Rough figures, taken from calculations and perturbed at random

HfO2 (space group Pca21), Si on Hf's site | approximate HSE | transition level above valence band (0/-1): 5.14 eV